Estimates, from a fitted model

# ML-estimated E_g [eV]; ML-estimated Young's modulus [gigapascals]
K3In2AsSe11 (Cc) 1.87, 23.4
Co4Nb2O8.75S0.25 2.22, 146
K2TiCd4In6Se16 1.79, 31.9
Sm3PdAsS7 1.74, 84
Ba3Er2Ta4O16 3.98, 176
K2HfO3 (C2/c) 5.08, 69
LiMnCu2Cl6 2.76, 27.1
Ca2TmSbO6 4.17, 202
VCrS4 0.57, 73
Mg(FeSe2)2 0.51, 45.5
SrZnCdSe4 2.08, 49.6
Cs3RuO4 1.34, 31.0
Li9Ca9Al5In2P16 2.03, 95
Sr2CrBiSe7O19 2.72, 51
YZn3As0.4P2.6 0.79, 116
TmBi2Br0.03Cl0.97O4 (P4/mmm) 2.53, 96